Note: every value here is a machine-learned estimate of the named method's result; none was calculated or measured. Some random noise has been added.

With the ML-r2SCAN functional, the interfacial work of separation for CaO(001) (rock salt structure) coated with Cu(111), with a sheet density of 5.0e14 N atoms per cm² at the boundary (remark: not checked against measurements) works out to about 0.0 J/m².
For the work of adhesion (energy per area to part the interface into relaxed surfaces, leaving the impurity where the energy is lower) of Sn(100) in contact with C49-type HfSi2(111) across an interface containing B impurities at 5.3e14 cm⁻² (remark: not checked against measurements), ML-r2SCAN yields 0.96 J/m2.
For reference, the ML-r2SCAN+rVV10 relaxed work of separation for Sn(100) deposited over F at an areal density of 11.7 nm^-2 on ZrO2(110) (polar orthorhombic hafnia structure) (remark: this method failed a lab check: a work of adhesion's change between two substrates) is 2.06 J/m².
Here the relaxed separation work for the Ti(0001)/BaO-ended cubic perovskite-type BaZrO3(001) interface after the addition of Al at 10.8 atoms per nm² (remark: this method failed a lab check: a work of adhesion's change between two substrates) is given by ML-r2SCAN+rVV10 as about 1.1 J/m2.
Entry for Mg(0001) on Mo2C(111) (ζ-Fe2N structure) with 8.2e14 atoms/cm² of O where the two meet (remark: this method has passed no lab check, and failed one on pairs that react): ML-r2SCAN+rVV10 relaxed work of separation (cost per unit area of detaching the film, with the impurity on the more favourable face) = about 2.00 J/m².
Going by ML-r2SCAN, the interfacial work of separation for TiN(001) on Y2O3(110) (bixbyite structure) with O at a coverage of 0.44 ML between them (remark: not checked against measurements) should be about 1.0 J/m².
When the interface between AgMg(110) and LaScO3(100) (orthorhombic perovskite structure) containing F impurities at 8.7e14 cm⁻² (remark: this method failed a lab check: a work of adhesion's change between two substrates) is treated with ML-r2SCAN+rVV10, the relaxed work of separation (impurity left on the energetically preferred surface) is about 1.26 J/m².
Going by ML-r2SCAN+rVV10, the interfacial work of separation for the In(101)/C49-type ZrSi2(001) stack with 10.1 atoms/nm² of H between the layers (remark: this method has passed no lab check, and failed one on pairs that react) should be 0.8 J/m².
The ML-r2SCAN prediction for the interfacial work of separation (both surfaces relaxed, impurity retained by the one that binds it more strongly) of 4H-type SiC(11-20) coated with Cu(001), with S at a dose of 6.5e14 cm^-2 at the boundary (remark: not checked against measurements) is 0.92 J/m².
Using ML-r2SCAN, we find that the interfacial work of separation for a film of CoAl(110) on MgO(001) (rock salt structure) with 1.1e15 atoms/cm² of Cl at the interface (remark: not checked against measurements) is 0.5 J/m².
The predicted impurity-modified work of separation for ζ-Fe2N-type Mo2C(110) covered first with 5.0 C atoms per square nanometre and then with Al(001) (remark: this method has passed no lab check, and failed one on pairs that react), using ML-r2SCAN+rVV10, is 3.3 J/m².
